Approximate values from a learned model for materials that may not exist:

Crystal, Symmetry, System, Theory, Remark, Result
PrLa2Br9, No. 194, -, ML-r²SCAN+U+rVV10 shifted to the HSE06 gap, -, real part of the complex refractive index at 589 nm 2.01
calcium monoaluminate-II, -, Ni on the Al site, ML-HSE06 hybrid DFT, further charges may be stable, Ec − ε(0/−) 3.53 eV